Compound	Theory	Remark	Predicted Tauc gap [eV]
Ge<sub>28</sub>Te<sub>51</sub>S<sub>21</sub> glass	ML-r²SCAN with HSE06's shift	a learned potential made the glass; this method failed a lab check	0.7
amorphous Hf81Si13P6 oxynitride with 31% N	ML-r²SCAN with HSE06's shift	a learned potential made the glass; this method failed a lab check	3.9
La<sub>13</sub>In<sub>10</sub>Se<sub>77</sub> glass	ML-r²SCAN with HSE06's shift	a learned potential made the glass; this method failed a lab check	1.5
37.7Al<sub>2</sub>O<sub>3</sub>-26.2B<sub>2</sub>O<sub>3</sub>-36.1TiO<sub>2</sub> glass (mol%)	ML-r²SCAN with HSE06's shift	a learned potential made the glass; this method failed a lab check	4.3